# A fitted model's guesses for materials that may not exist (not simulated directly)

At the ML-DFT (r2SCAN) level, cubic CoAl3O6 [Ia-3] shows an E-modulus of 395 GPa.
At the ML-DFT (r2SCAN) level, the (100) face of orthorhombic yttrium cobaltite shows an estimated surface bandgap Eg of 0.97 eV.
According to ML-r²SCAN+U, tetragonal Ba3FeSbO7 [I4mm] (300 K) has a c-axis lattice thermal conductivity of 2.70 W m⁻¹ K⁻¹.
According to ML-DFT (r2SCAN), orthorhombic MgAgZn [Imma] has a Poisson's ratio (μ) of 0.268.
According to ML-r²SCAN with HSE06's shift, amorphous La47Al31Si22 oxide (remark: a learned potential made the glass; this method failed a lab check) has an index of refraction (n) for 633 nm light of 1.834.
According to ML-r²SCAN with HSE06's shift, Ge0.58Nb0.42O2.21 glass (remark: a learned potential made the glass; this method failed a lab check) has an index of refraction (n) for 633 nm light of 1.842.
At the ML-DFT (r2SCAN) level, the (010) face of orthorhombic Mg3WN4 [Pmn2_1] shows an energy of filled surface states above the top of the valence band of 0.284 eV.
According to ML-r²SCAN + spin-orbit coupling, K2SO3 [P-1] has an Eg (r2SCAN+SOC) of 5.06 eV.
According to ML-DFT (r2SCAN), trigonal AcCuNpO6 [P312] has an effective mass of electrons in the (001) plane of 29 mₑ.
According to ML-DFT (r2SCAN), orthorhombic YScRu2Al [Imm2] has an absorption cross section per unit volume of a small sphere in water from 400 to 700 nm of 13.4 μm²/μm³.
According to ML-r²SCAN+rVV10, Sr4CdO5 [R-3m] has a gap to the next-higher conduction band of 2.11 eV.
According to ML-DFT (r2SCAN), rhombohedral Y3ScRu8 [R3m] has a lowest Drude plasma frequency of 3.13 eV.
According to ML-DFT (r2SCAN), tetragonal Ho2Zr2O5Se2 [I4/mmm] has a phonon free energy Fph(1000 K) of -290 meV/atom.
According to ML-DFT (r2SCAN), rhombohedral CaBi2ZrO6 [R3] has a cohesive energy including spin-orbit coupling of 5.08 eV per atom.
At the ML-r²SCAN+rVV10 shifted to the HSE06 gap level, orthorhombic Ba3GeO5 [Pnma] shows an index of refraction along c at a wavelength of 589 nm of 1.90.
At the ML-DFT (r2SCAN) level, tetragonal Al8Ge [I4/mmm] (remark: probably metallic, and in good metals electrons carry most of the heat) shows a κL,min of 1.07 W m⁻¹ K⁻¹.